Estimates for ideal, clean interfaces

* VB(101)–CuZn(110) interface: ML-r2SCAN+rVV10 (remark: this method has passed no lab check, and failed one on pairs that react) interfacial work of separation 3.22 J m⁻²
* R-3m LiPb(10-11) on P63/mmc Er(10-11): ML-r2SCAN+rVV10 interfacial work of separation 2.11 J m⁻²